# Approximate values from a learned model for possibly hypothetical materials

Calculations on Sr2Ca2Mo6O19 (P-3) with ML-r²SCAN yield a modulus of rigidity (G) of 46.0 GPa.